Estimated by a model fitted to DFT

C40-type TaSi2(0001) covered by Bi(0001) by ML-estimated r2SCAN+rVV10 (remark: this method has passed no lab check, and failed one on pairs that react) -> reversible work per unit area to separate the interface into two free surfaces 1.23 J m-2